Estimates from a network trained on simulations for possibly hypothetical materials (not simulated directly):

Cu, dilute limit of Sr doping by ML-DFT (r2SCAN) -> heat of solution from its element 3.0 eV
Ti (P63/mmc), dilute limit of Pd doping by ML-DFT (r2SCAN) -> heat of solution from its element -0.7 eV